Surrogate-model predictions

1. hexagonal Nb₃Se₄(11-20) deposited on tetragonal HfSiS(001): ML-predicted r2SCAN+rVV10 work of separation W_sep 0.52 J m⁻²
2. hexagonal Pt₂Si₃(10-10) deposited on hexagonal Ti(10-11): ML-predicted r2SCAN+rVV10 work of separation W_sep 3.98 J m⁻²
3. fcc Ag(110) deposited on orthorhombic BaI₂(001): ML-predicted r2SCAN+rVV10 (remark: this method failed a lab check: work of separation) work of separation W_sep 0.55 J m⁻²
4. orthorhombic Ru₂Si(100) deposited on orthorhombic PdSi(101): ML-predicted r2SCAN+rVV10 work of separation W_sep 3.89 J m⁻²
5. tetragonal PrOI(001) deposited on rock-salt NiO(100): ML-predicted r2SCAN+rVV10 work of separation W_sep 0.37 J m⁻²
6. orthorhombic Pt₂Ge₃(001) deposited on α-Pt₂Si(101): ML-predicted r2SCAN+rVV10 work of separation W_sep 2.19 J m⁻²
7. L12 ScRh₃(100) deposited on orthorhombic Ni₂Ge(001): ML-predicted r2SCAN+rVV10 work of separation W_sep 3.86 J m⁻²
8. β-Mo₂N(001) deposited on tetragonal V₅Si₃(100): ML-predicted r2SCAN+rVV10 work of separation W_sep 4.11 J m⁻²
9. bcc W(111) deposited on β-Ta₂N(0001): ML-predicted r2SCAN+rVV10 work of separation W_sep 5.4 J m⁻²
10. hexagonal Hf(0001) deposited on hexagonal Ti(0001): ML-predicted r2SCAN+rVV10 work of separation W_sep 4.12 J m⁻²
11. hexagonal WB₂(0001) deposited on tetragonal Sn(101): ML-predicted r2SCAN+rVV10 work of separation W_sep 3.16 J m⁻²
12. tetragonal MoSi₂(001) deposited on monoclinic HfSe₃(001): ML-predicted r2SCAN+rVV10 (remark: this method failed a lab check: work of separation) work of separation W_sep 0.85 J m⁻²
13. Ca(001) bonded to TiN(110): ML-predicted r2SCAN+rVV10 (remark: this method has passed no lab check, and failed one on pairs that react) work of separation W_sep 2.52 J m⁻²
14. fluorite-type NiSi₂(110) deposited on skutterudite CoSb₃(110): ML-predicted r2SCAN+rVV10 (remark: this method failed a lab check: work of separation) work of separation W_sep 1.65 J m⁻²
15. tetragonal Cr₅B₃(112) deposited on tetragonal TaAs(101): ML-predicted r2SCAN+rVV10 work of separation W_sep 3.97 J m⁻²
16. Pm-3m HoHg(100) on Fm-3m NdSb(100): ML-predicted r2SCAN+rVV10 work of separation W_sep 1.75 J m⁻²